Calculated results with some random noise added

With approximate DFT-HSE06, we obtain for the Si-Si pair (Si_Al–Si_Al) in wurtzite AlN (P6_3mc, #186) a binding energy (> 0 is attractive) for neutral defects of 0.65 eV.
With approximate DFT-HSE06, we obtain for the N-vacancy pair (N_Te–V_Te) in cubic ZnTe (remark: N_Te–v_Te can rearrange into a lower defect; v_Te can rearrange into a lower defect) a binding energy (> 0 is attractive) for (N_Te-V_Te) (q = +1) from N_Te (q = -1) + V_Te (q = +2) of 0.73 eV.
Calculations on the Au-Na pair (Au_Si–Na_i) in diamond cubic Si with approximate DFT-HSE06 yield a binding energy (> 0 is attractive) for (Au_Si-Na_i) (q = 0) from Au_Si (q = -1) + Na_i (q = +1) of 0.11 eV.
Calculations on the F-N pair (F_O–N_O) in rutile SnO2 with approximate DFT-HSE06 yield a binding energy (> 0 is attractive) for (F_O-N_O) (q = +1) from F_O (q = +1) + N_O (q = 0) of 0.55 eV.
With approximate DFT-HSE06, we obtain for the N-Ta pair (N_S–Ta_W) in 2H-WS2 a binding energy (> 0 is attractive) for (N_S-Ta_W) (q = -1) from N_S (q = 0) + Ta_W (q = -1) of -0.79 eV.
With approximate DFT-HSE06, we obtain for Li on Zn's site next to a vacancy of Zn in InGaZnO4 (P2/m) (an ordered alloy) a binding energy (> 0 is attractive) for (Li_Zn-V_Zn) (q = -3) from Li_Zn (q = -1) + V_Zn (q = -2) of -0.95 eV.
With approximate DFT-HSE06, we obtain for the Ba-N pair (Ba_Hf–N_O) in m-HfO2 (remark: Ba_Hf–N_O(0) has rearranged away from the named sites; the host may rearrange around Ba_Hf–N_O(0); the host may rearrange around Ba_Hf(0)) a binding energy (> 0 is attractive) for neutral defects of 2.32 eV.
Calculations on the O-Si pair (O_As–Si_Ga) in ZB GaAs with approximate DFT-HSE06 yield a binding energy (> 0 is attractive) for neutral defects of 1.24 eV.
Calculations on the La-vacancy pair (La_Sr–V_Sr) in antiferrodistortive SrTiO3 with approximate DFT-HSE06 (remark: sensitive to the host's soft mode; the perfect host can distort, which the reference lacks) yield a binding energy (> 0 is attractive) for (La_Sr-V_Sr) (q = -1) from La_Sr (q = +1) + V_Sr (q = -2) of -0.35 eV.
Calculations on the B-H pair (B_Be–H_i) in bromellite (BeO) with approximate DFT-HSE06 yield a binding energy (> 0 is attractive) for Fermi energy at the valence band edge of -0.73 eV.
With approximate DFT-HSE06, we obtain for the Hf-Ti pair (Hf_In–Ti_In) in bixbyite In2O3 (Ia-3, #206) a binding energy (> 0 is attractive) for neutral defects of -0.58 eV.
With approximate DFT-HSE06, we obtain for the O-vacancy pair (O_P–V_In) in cubic InP (F-43m, #216) (remark: O_P–v_In can rearrange into a lower defect; v_In can rearrange into a lower defect) a binding energy (> 0 is attractive) for (O_P-V_In) (q = -1) from O_P (q = +1) + V_In (q = -2) of 1.63 eV.